Estimates, from a fitted model

Columns: ML-estimated energy gap [eV]; ML-estimated highest optical phonon frequency [wavenumbers]
Li3Se4P (Pmn21) 2.54 480
Zn$_{5.1}$GaSn$_{0.9}$O$_{8}$ 3.04 650
As$_{3}$Ca$_{2}$S$_{7}$ 2.35 410
SnIn$_{2}$Se$_{5}$ 1.36 250
Zn$_{0.13}$Mn$_{2.87}$O$_{4}$ 2.22 660
K$_{0.04}$Na$_{0.96}$GaTe$_{2}$ 1.45 240
K$_{2}$MgS$_{2}$ 3.93 330
Sr3B2N4 3.49 1800
Mg0.39Mn0.61PbN2 0.76 740
AlAs$_{6}$ClO$_{16}$ 4.54 1100
ZrCs$_{1.85}$Rb$_{0.15}$BaSe$_{4}$ (C2/c) 2.69 270
H$_{0.03}$Zr$_{0.97}$O$_{2}$ 5.33 820
SrZn$_{5}$Sb$_{4}$ 0.08 180
In0.74Ga0.26N 1.31 650
Ag4HgGeTe5 0.45 220
K$_{0.5}$Rb$_{2.5}$MoO$_{2}$F$_{5}$ 4.13 910
Cs$_{3}$Sb$_{1.35}$Bi$_{0.65}$Br$_{9}$ 2.40 210